Approximate values from a learned model for materials that may not exist (not simulated directly)

Be₄HfN₄ [I4/m, #87] by ML-r²SCAN, averaged at 300 K, over all directions => mean hole effective mass mh* 0.88 m0
Rb₂Ac₂ZnTcO₉ [P1, #1] by ML-r2SCAN => hole effective mass mp* 6.0 m0
Li₄MgO₃ [P1̄, #2] by ML-r2SCAN => hole effective mass mp* 3.7 m0
La₂Y₂Nb₃MoO₁₆ [I4̄, #82] by ML-r²SCAN+U => hole effective mass mp* 13.7 m0
Rb2InGaF8 [P2/m] by ML-r2SCAN => hole effective mass mp* 17.4 m0
CaYGaGeO₆ [P2₁, #4] by ML-r²SCAN+rVV10 => hole effective mass mp* 3.4 m0
Rb₂PaV₂O₇ [C2/m, #12] by ML-r²SCAN+U => hole effective mass mp* 3.11 m0
Ra2Ca2LaBi4RuO14 [I-4m2] by ML-r2SCAN => hole effective mass mp* 1.06 m0
Ga₂Tc₂Ag₂O₁₁ [Cmcm, #63] by ML-r2SCAN => hole effective mass mp* 5.3 m0
strontium thioaluminate [C2/m, #12] by ML-r²SCAN, averaged at 300 K, over all directions => mean hole effective mass mh* 1.17 m0
C₁₀H₈ClN [Pm, #6] by ML-r²SCAN+rVV10 => hole effective mass mp* 5.7 m0
Sr₄CuS₅ [I4, #79] by ML-r²SCAN+rVV10 => hole effective mass mp* 2.66 m0
C₁₈H₈F₂S₂ [P2₁/c, #14] by ML-r²SCAN+rVV10 => hole effective mass mp* 4.3 m0
BiI₂Cl [C2/m, #12] by ML-r²SCAN+rVV10 => hole effective mass mp* 1.52 m0
K₂UF₈ [I4/mmm, #139] by ML-r2SCAN => hole effective mass mp* 11.8 m0
Gd2Mo2O9 [Cmcm] by ML-r2SCAN => hole effective mass mp* 4.2 m0
K₄CoCr₃O₈ [P3m1, #156] by ML-r²SCAN+U => hole effective mass mp* 12.1 m0
Ra₂GdAmO₆ [Fm3̄m, #225] by ML-r2SCAN => hole effective mass mp* 3.6 m0
K3La2YF12 [P21] by ML-r²SCAN+rVV10 => hole effective mass mp* 18.5 m0
RaAtF [P4/nmm] by ML-r²SCAN+rVV10 => hole effective mass mp* 1.37 m0
C₁₂H₁₀N₂S₂Sn [P1̄, #2] by ML-r²SCAN+rVV10 => hole effective mass mp* 5.8 m0
CsMgAgSe2 [Cmme] by ML-r²SCAN+rVV10 => hole effective mass mp* 0.87 m0
C8H6ClBiS2 [P21] by ML-r²SCAN+rVV10 => hole effective mass mp* 3.7 m0
H₁₂C₇Br₃N₂ [Pca2₁, #29] by ML-r²SCAN+rVV10 => hole effective mass mp* 4.3 m0